Estimates, from a fitted model

Each compound, then its ML-estimated Debye temperature [K]
NiInRh2: 300
HfVCN3: 450
V5Ta3Al3F9: 390
Al2Co3Si6O18: 640
Ta0.9Zr0.1: 250
LaFe2Ni: 230
CoAlSc: 440
RbZrCu2Te4: 160
Fe6Mo6C: 460
Cu(NiTe)2: 220
Na0.6Li0.4Fe1.1Sb [F-43m, No. 216]: 230
Dy3TiAs5: 290
TmCdNi4: 320
AgCuAl2Se4: 240
CoH2: 610
La6ZnAs15: 270
CaSnPd: 240
Nb3Cu: 310
Zn2C: 510
antiperovskite Cu3PtN: 300
Yb2NiH6: 360
BaBi2Au2: 130
HfZrMo: 220
Ge0.0182Ir0.8918Se2: 250
NiLaPt: 210
TiNiPb: 320
Si3Au2: 290
Er3Ni2B2N3: 380
NaPrS2: 290
F2 [P6_3/mmc, No. 194]: 160
MnV5Sn2: 360
SmVReSi3Au2: 290